formula & symmetry & case & functional & formation energy of a close antisite pair [eV] \\
\hline
LaPdAgAl2 & P4/nmm & La and Pd on each other's sites, charge: 0 & ML-r2SCAN & 2.91 \\
ScMnPd2 & Pmmm & Mn and Sc on each other's sites, charge: 0 & ML-r2SCAN & 0.28 \\
NbAu16 & Cmcm & Nb and Au on each other's sites, charge: 0 & ML-r2SCAN & 1.22 \\
BaSrZnP2 & Cmc2_1 & Zn and Ba on each other's sites, charge: 0 & ML-r2SCAN+rVV10 & 3.09 \\
C12H9ClN2O4S & Cc & N and S on each other's sites, charge: 0 & ML-r2SCAN & 3.03 \\
YCrNi & P-6m2 & Cr and Ni on each other's sites, charge: 0 & ML-r2SCAN & 0.73 \\
Ba2MnO4 & I4/mmm & Mn and Ba on each other's sites, charge: 0 & ML-r2SCAN+U & 6.35 \\
Mg14MnTiO16 & Pmmm & Ti and Mn on each other's sites, charge: 0 & ML-r2SCAN+U & -0.06 \\
La4Zn2S & C2/m & La and Zn on each other's sites, charge: 0 & ML-r2SCAN+rVV10 & 2.25 \\
FeCoPd2Pt2 & P2/m & Fe and Co on each other's sites, charge: 0 & ML-r2SCAN & 0.11 \\
Sr2SiS4 & Ama2 & Sr and Si on each other's sites, charge: 0 & ML-r2SCAN+rVV10 & 4.76 \\
TaMo7 & P4/mmm & Ta and Mo on each other's sites, charge: 0 & ML-r2SCAN & -0.02 \\
Mg30HgZnO32 & P4/mmm & Hg and Mg on each other's sites, charge: 0 & ML-r2SCAN & 0.42 \\
LaPd5 & P6/mmm & Pd and La on each other's sites, charge: 0 & ML-r2SCAN & 3.53 \\
BaCuSnSb & Cmcm & Sb and Cu on each other's sites, charge: 0 & ML-r2SCAN+rVV10 & 1.82 \\
Cu4AsP8 & I41/a & Cu and As on each other's sites, charge: 0 & ML-r2SCAN & 1.83 \\